Surrogate-model predictions

estimated r2SCAN+rVV10 predicts that orthorhombic Ni2Ge(100)/hexagonal WN(0001) has an ideal work of separation of 4.34 J/m2.